Estimates, from a fitted model

Columns: ML-estimated band gap [eV]; ML-estimated relative permittivity; ML-estimated melting point [K]; ML-estimated Debye characteristic temperature [kelvin]
Cu1.6Cd0.125Zn1.125Sn0.98Se4: 1.08 12 1109 241
CaFe2S4: 0.86 15 1210 293
BaZr0.97Ti0.03N2: 1.90 29 1976 327
Sr2Mg0.5Zn0.5Sb2: 1.05 16 1397 229
Ge0.04Sn0.96S: 1.14 30 1028 222
Zn2Cu10Ge4S13: 1.75 11 1179 327
SmAgTeS: 1.59 17 1416 202
Al1.5Fe0.5O3: 2.94 13 1934 819
CdCs0.75PrRb0.25Te3: 1.81 13 1283 134
SiSSe: 2.61 5.8 939 187
Zr1.9Hf0.1SN2 (space group P6_3/mmc): 2.81 22 2470 498
K2CaFe2Cl10: 2.47 6.7 694 189
Sr2CuO2F2: 2.13 11 1584 395
Eu0.22Cs0.78Pt2Se3: 1.01 12 1189 133
Ba2La2Tm2Se7S: 2.27 14 1776 223
Mg2Ta2Co2O9: 3.00 14 1973 491
K3Cd6As7CO27: 4.13 9 1240 332
CaRh2S2Se2: 0.98 15 1453 277
AgFe(CN)4: 4.02 4.9 637 227
SbTeN: 0.72 37 859 202
NaCeTe3: 0.95 16 1154 159
Li2In2Si0.92Ge0.08S6 (space group Cc): 3.55 9 1189 282
Si0.72Mg0.28 (space group Fd-3m): 0.73 18 1171 502
Cr2SeI2O11: 2.59 9 1015 335